Machine-learning estimates (not simulated directly).

oP10-CrB4(100)/trigonal BeF2(01-11) interface, coincidence cell 2 / ML-r²SCAN+rVV10 (remark: this method failed a lab check) / work of separation W_sep: 1.1 J/m^2
crystalline TaVN2 on a-ZrO2 / ML-DFT (r2SCAN) (remark: a learned potential made the glass; this method failed a lab check) / effective work function (EWF): 3.7 eV
rhombohedral Mn3AlI7 in R-3 / ML-r²SCAN+U+rVV10 / formation enthalpy: -0.7 eV per atom
monoclinic PbTi3O7(001) with an orthorhombic Pt3Ge2(100) overlayer / ML-r²SCAN+rVV10 with HSE06 band edges (remark: this method failed a lab check) / n-type barrier height: 1.0 eV